## trigonal Rb6LiIn14P7S14(2-1-11) slab in P-3
ML-r2SCAN+rVV10 results
surface energy per unit area: 0.57 J/m2